Surrogate-model predictions

cubic Laves phase HfMo₂ (111) on top of D8m V₅Si₃ (101) by ML-predicted r²SCAN+rVV10 → work of separation per unit area 5.38 J m⁻²
I-42d CuInS2(101) on R3m BaTiO3(11-20) by ML-predicted r²SCAN+rVV10 → work of separation per unit area 0.83 J m⁻²
Os (0001) on a CuAl2-structured Mo₂B (101) substrate by ML-predicted r²SCAN+rVV10 (remark: this method has passed no lab check, and failed one on pairs that react) → interface separation energy 5.39 J m⁻²
Pnma MoGe2(101) on P6/mmm ThNi2(0001) by ML-predicted r²SCAN+rVV10 → work of separation per unit area 3.9 J m⁻²
cubic KCl (110) on top of rhombohedral KYS₂ (101̄4) by ML-predicted r²SCAN+rVV10 → work of separation per unit area 0.36 J m⁻²
α-W (110) on top of β-Li₃Sb (110) by ML-predicted r²SCAN+rVV10 (remark: this method failed a lab check: work of separation) → work of separation per unit area 2.48 J m⁻²
cubic TiIr₃ (100) on top of tetragonal Ga₂AsP (112) [zincblende (110)] by ML-predicted r²SCAN+rVV10 (remark: this method failed a lab check: work of separation) → work of separation per unit area 3.44 J m⁻²
Pm-3m TbMg(100) on Fm-3m ZrB12(100) by ML-predicted r²SCAN+rVV10 → work of separation per unit area 4.08 J m⁻²
TiAl3-type NbGa₃ (101) on top of hexagonal Pr (0001) by ML-predicted r²SCAN+rVV10 → work of separation per unit area 2.82 J m⁻²
cubic YPt₃ (110) on top of hexagonal WC (101̄1) by ML-predicted r²SCAN+rVV10 → work of separation per unit area 4.31 J m⁻²
D8m V₅Si₃ (101) on top of hexagonal Na₃Sb (0001) by ML-predicted r²SCAN+rVV10 (remark: this method failed a lab check: work of separation) → work of separation per unit area 1.2 J m⁻²
Fm-3m KCl(110) on Pnma YF3(010) by ML-predicted r²SCAN+rVV10 → work of separation per unit area 0.51 J m⁻²
trigonal Ti₂O (011̄1) on top of orthorhombic AlGaN₂ (100) [wurtzite (11-20)] by ML-predicted r²SCAN+rVV10 (remark: this method failed a lab check: work of separation) → work of separation per unit area 2.55 J m⁻²
hexagonal Ta₃AlC₂ (0001) on top of hexagonal La (0001) by ML-predicted r²SCAN+rVV10 → work of separation per unit area 3.09 J m⁻²
cubic RbH (110) on top of cubic BaSnO₃ (100) by ML-predicted r²SCAN+rVV10 → work of separation per unit area 1.77 J m⁻²
hexagonal TaS₂ (0001) on top of cubic TiW (110) [bcc (110)] by ML-predicted r²SCAN+rVV10 → work of separation per unit area 2.91 J m⁻²
rhombohedral perovskite LaCuO₃ (112̄0) on top of α-Ti₃AlC₂ (0001) by ML-predicted r²SCAN+rVV10 → work of separation per unit area 7.44 J m⁻²
Ni(001) on KBr(001) (rock salt structure) by ML-predicted r²SCAN+rVV10 (remark: this method failed a lab check: a work of adhesion's change between two substrates) → interface separation energy 0.53 J m⁻²
hexagonal WN (0001) on top of tetragonal TaRu (110) by ML-predicted r²SCAN+rVV10 → work of separation per unit area 6.07 J m⁻²
Fm-3m Al(110) on I-42m Cu2HgSiTe4(110) by ML-predicted r²SCAN+rVV10 (remark: this method failed a lab check: work of separation) → work of separation per unit area 0.97 J m⁻²
tetragonal FeNi (001) on top of cubic Laves phase MgCu₂ (100) by ML-predicted r²SCAN+rVV10 → work of separation per unit area 2.99 J m⁻²
tetragonal NbRu (111) on top of tetragonal PrOI (001) by ML-predicted r²SCAN+rVV10 (remark: this method failed a lab check: work of separation) → work of separation per unit area 0.77 J m⁻²
Cu3Au-type NbIr₃ (100) on top of tetragonal Ba₂CaWO₆ (001) by ML-predicted r²SCAN+rVV10 (remark: this method failed a lab check: work of separation) → work of separation per unit area 2 J m⁻²
Ga (010) on a delafossite-structured PtCoO₂ (112̄0) substrate by ML-predicted r²SCAN+rVV10 (remark: this method has passed no lab check, and failed one on pairs that react) → interface separation energy 2.54 J m⁻²